Machine-learning estimates, not calculations

Task: estimate the estimated HSE06 result for a single Cu atom replacing Hf with a single O interstitial as its nearest neighbour in monoclinic HfO2.
Answer: binding energy associated with Cu_Hf(-3) + O_i(-2) → Cu_Hf–O_i(-5) -0.62 eV